Learned estimates of DFT results

formula  method  interfacial energy [J m⁻²]
CdS(10-10) with a VGe2 overlayer  ML-DFT (r2SCAN)  1.02